# Machine-learning estimates for materials that may not exist

compound & space group & method & remark & result \\
\hline
Li2TaNbO6 & C2 & ML-DFT-r2SCAN & - & frequency of the highest polar LO mode 901 1/cm \\
Ba2Pd8As & Amm2 & ML-DFT-r2SCAN & - & ε″ (interband, 2 eV) 19.0 \\
GaTe6Pt22Au6 & P-3m1 & ML-r²SCAN+rVV10 & - & electronic density of states at the Fermi level N(EF) 0.594 per eV per atom \\
NaBr(100) deposited on Si3Ge(112) [diamond structure (110)] & - & ML-r²SCAN+rVV10 & - & shortest distance across the interface 2.70 angstrom \\
InP(001) contacted by NbAl3 & - & ML-r²SCAN with HSE06 band edges & this method failed a lab check & p-type barrier height 1.10 eV \\
NiWF6 & R-3 & ML-r²SCAN+U & - & maximum phonon frequency 666 1/cm \\
Ba3Ga2Si3 & Cmcm & ML-DFT-r2SCAN & - & ρ0 × λ 43.5 ×10⁻¹⁶ Ω m² \\
As4MnS7 & C2/m & ML-DFT-r2SCAN & - & vibrational Helmholtz free energy at 100 K 29.4 meV/atom \\